TaSb (space group I41/a) | ML-DFT (r2SCAN) | enthalpy of formation: -0.08 eV/atom